Surrogate-model predictions (not first-principles results).

According to ML-r2SCAN meta-GGA, Hg3BeTe4 (I-42m) has a r2SCAN high-frequency relative permittivity of 11.7.